Output of a DFT surrogate

K4Nd7YOs4O24 (space group C2/c), at 300 K by ML-DFT (r2SCAN) → lattice component of thermal diffusivity 1.11 mm²/s
Na3AgCl4 (space group I4/mmm), at 300 K by ML-r2SCAN+rVV10 → lattice component of thermal diffusivity 0.81 mm²/s
Al2SiO5 (space group P-1), calculated at 300 K by ML-DFT (r2SCAN) → lattice component of thermal diffusivity 8.5 mm²/s
Cu2HgTiTe2Se2 (space group Fmm2), calculated at 300 K by ML-r2SCAN+rVV10 → lattice component of thermal diffusivity 0.55 mm²/s
RbKS (space group P4/nmm), at 300 K by ML-r2SCAN+rVV10 → lattice component of thermal diffusivity 1.26 mm²/s
Ba2SiMnS5 (space group Cmc21), calculated at 300 K by ML-r2SCAN+rVV10 → lattice component of thermal diffusivity 0.88 mm²/s
C5H9NO2 (space group P212121), calculated at 300 K by ML-DFT (r2SCAN) → lattice component of thermal diffusivity 0.87 mm²/s
Rb3PO3S (space group R3c), calculated at 300 K by ML-DFT (r2SCAN) → lattice component of thermal diffusivity 0.384 mm²/s
SrIn2P2 (space group P63/mmc), at 300 K by ML-r2SCAN+rVV10 → lattice component of thermal diffusivity 5.1 mm²/s
zinc hexafluorostannate (space group P-1), calculated at 300 K by ML-DFT (r2SCAN) → lattice component of thermal diffusivity 1.51 mm²/s
CdAl2ZrO6 (space group P-6m2), calculated at 300 K by ML-r2SCAN+U → lattice component of thermal diffusivity 3.65 mm²/s
Ba2SrSO6 (space group R-3), calculated at 300 K by ML-DFT (r2SCAN) → lattice component of thermal diffusivity 0.74 mm²/s
Cu3Ga2AlO6 (space group P63/mcm), at 300 K by ML-DFT (r2SCAN) → lattice component of thermal diffusivity 9.5 mm²/s
BaNb2N4 (space group Pbcm), calculated at 300 K by ML-DFT (r2SCAN) → lattice component of thermal diffusivity 2.04 mm²/s
KHoS2 (space group Pc), calculated at 300 K by ML-r2SCAN+rVV10 → lattice component of thermal diffusivity 2.57 mm²/s
beta-potassium bismuth disulfide, calculated at 300 K by ML-r2SCAN+rVV10 → lattice component of thermal diffusivity 1.32 mm²/s
Sr9Zr4Ti2Si3O27 (space group P-1), at 300 K by ML-DFT (r2SCAN) → lattice component of thermal diffusivity 0.89 mm²/s
BiGaO3 (space group P63cm), calculated at 300 K by ML-DFT (r2SCAN) → lattice component of thermal diffusivity 1.59 mm²/s
BeTiN2 (space group I-4m2), calculated at 300 K by ML-DFT (r2SCAN) → lattice component of thermal diffusivity 17.4 mm²/s
SrMgO2 (space group Pnma), calculated at 300 K by ML-DFT (r2SCAN) → lattice component of thermal diffusivity 2.70 mm²/s
Er2(SO3)3 (space group P-1), calculated at 300 K by ML-DFT (r2SCAN) → lattice component of thermal diffusivity 0.92 mm²/s
Sr3Ca2Si2O10 (space group C222), at 300 K by ML-DFT (r2SCAN) → lattice component of thermal diffusivity 0.63 mm²/s
distrontium silicate (space group Fddd), calculated at 300 K by ML-DFT (r2SCAN) → lattice component of thermal diffusivity 2.42 mm²/s
CrO(SO4) (space group P-1), calculated at 300 K by ML-DFT (r2SCAN) → lattice component of thermal diffusivity 2.05 mm²/s